Neural-network predictions for materials that may not exist.

When amorphous Na2O-GeO2 (31.9 mol% GeO2, balance Na2O) is calculated with ML-r2SCAN+rVV10 (remark: a learned potential made the glass), the Young's modulus E is 43.1 GPa.
We ran ML-r2SCAN on NbRuGe in Pnma and found that its shear modulus is 86 GPa.
We ran ML-r2SCAN on NiCo2S4 in Fd-3m and found that its electrical resistivity at 300 K is 47 μΩ cm.
When MoRhLa in Imma, #74 is calculated with ML-r2SCAN, the bulk modulus B_0 is 138 GPa.
We ran ML-r2SCAN+D4 on RhBa3Se5 in P-4n2, #118 and found that its estimated band-gap energy is 0.00 eV.
When a (010)-oriented surface of SnCu8Mn7S16 in Cmcm, #63 is calculated with ML-r2SCAN, the work function Φ is 5.50 eV.
We ran ML-r2SCAN on AgNa5N2 in P6_3/mmc, #194 and found that its conduction-band effective mass is 0.31 m₀.
When a (010)-oriented surface of zinc metaphosphate in Cc, #9 is calculated with ML-r2SCAN, the E_vac − E_VBM is 8.68 eV.
When tetragonal MoSi2(001) on cubic BaSnO3(100) is calculated with ML-r2SCAN+rVV10 with HSE06 band edges (remark: this method failed a lab check), the n-type Schottky barrier height is -0.54 eV.
When amorphous In2O3-Al2O3-TiO2 (molar ratio 45:21.7:33.3) is calculated with ML-r2SCAN (remark: a learned potential made the glass), the ε(0) is 16.0.
We ran ML-r2SCAN on PtThSb in F-43m, #216 (300 K) and found that its lattice thermal conductivity κ_l in the absence of isotopic disorder is 3.5 W m-1 K-1.
We ran ML-r2SCAN+rVV10 on the (102) surface of Cs2HgI2F2 in I4/mmm and found that its E_surf is 0.22 J/m2.